intermetallic CaYMg2Ni15 (Pmm2, orthorhombic) was studied in ML-r2SCAN, where its interband ε2 (1 eV) equals 44.
Within ML-r²SCAN+rVV10, rubidium copper iodide (RbCuI2) (R-3m, rhombohedral) is found to have a hole mass (along c) of 5 m_e.
Within ML-r2SCAN, Pb9Ni4Ga9Zn9Ti4 (P6_3/m, hexagonal) is found to have a sunlight absorbed by an opaque piece of 35 %.
Si8Ga2Bi (P4/mmm, tetragonal) was studied in ML-r2SCAN, where its longitudinal sound speed equals 5.3 km/s.